Estimates for ideal, clean interfaces

a film of PdCoO$_2$ (01$\bar{1}$2) on rhombohedral MoS$_2$ (0001) was studied in ML-r2SCAN+rVV10 (remark: this method failed a lab check: work of separation), where its interfacial work of separation equals 0.71 J/m².

Pm-3m RuAl(110) on Pbcn AlTaO4(001) was studied in ML-r2SCAN+rVV10 (remark: this method failed a lab check: work of separation), where its interfacial work of separation equals 1.34 J/m².

Within ML-r2SCAN+rVV10, a film of Yb (111) on CdTe (100) (remark: this method failed a lab check: work of separation) is found to have an interfacial work of separation of 1.15 J/m².

a film of Zr (10$\bar{1}$0) on LaRh$_2$ (111) was studied in ML-r2SCAN+rVV10, where its interfacial work of separation equals 3.37 J/m².

Within ML-r2SCAN+rVV10, a film of Sc$_5$Si$_3$ (10$\bar{1}$0) on Al (111) is found to have an interfacial work of separation of 2.49 J/m².

a film of RbPrSe$_2$ (10$\bar{1}$1) on Ca$_2$GeO$_4$ (100) was studied in ML-r2SCAN+rVV10, where its interfacial work of separation equals 0.74 J/m².

Within ML-r2SCAN+rVV10, the Ru (0001)–Ta$_2$B (101) (CuAl2 structure) interface (remark: this method has passed no lab check, and failed one on pairs that react) is found to have an interfacial work of separation of 5.32 J/m².

Cmcm LaRh(111) on Cmcm YGe(111) was studied in ML-r2SCAN+rVV10, where its interfacial work of separation equals 1.9 J/m².

Within ML-r2SCAN+rVV10, a film of FeBO$_3$ (10$\bar{1}$1) on hexagonal MoS$_2$ (0001) is found to have an interfacial work of separation of 0.35 J/m².

a film of tetragonal MoO$_2$ (100) on CaGe$_2$O$_5$ (100) was studied in ML-r2SCAN+rVV10 (remark: this method failed a lab check: work of separation), where its interfacial work of separation equals 1.24 J/m².

Within ML-r2SCAN+rVV10, I4/mmm SrGa4(112) on Pm-3m PrCd(100) is found to have an interfacial work of separation of 1.98 J/m².

Within ML-r2SCAN+rVV10, P-3m1 Ac2O3(01-11) on R-3m RbNdO2(0001) is found to have an interfacial work of separation of 0.17 J/m².

Within ML-r2SCAN+rVV10, a film of NaBr (110) on ZnAl$_2$O$_4$ (110) is found to have an interfacial work of separation of 0.7 J/m².

a film of SrS (100) on Cs$_2$GeF$_6$ (110) was studied in ML-r2SCAN+rVV10, where its interfacial work of separation equals 0.37 J/m².

Within ML-r2SCAN+rVV10, the Al$_3$Sc (111)–IrSi (011) (MnP structure) interface (remark: this method has passed no lab check, and failed one on pairs that react) is found to have an interfacial work of separation of 3.06 J/m².

the Cu (001)–MoSi-ended Mo$_3$Si (001) (A15 structure) interface was studied in ML-r2SCAN+rVV10 (remark: this method has passed no lab check, and failed one on pairs that react), where its interfacial work of separation equals 3.4 J/m².